| Crystal | Space group | Functional | Remark | Result |
|---|---|---|---|---|
| rhombohedral B4BiGa3O12 | R32, #155 | ML-r²SCAN+U | - | bulk modulus B 188 GPa |
| glassy Ge11Te20Se69 (at.%) | - | ML-r²SCAN+rVV10 | a learned potential made the glass | tensile modulus 14.4 GPa |
| tetragonal Co2LiPr2 | P4/mbm, #127 | ML-r²SCAN | - | bulk modulus B 45.7 GPa |
| AuSn4 (010) on top of hexagonal CdSe (11-20) | - | ML-r²SCAN+rVV10 | this method failed a lab check | work of interfacial separation 0.50 J m-2 |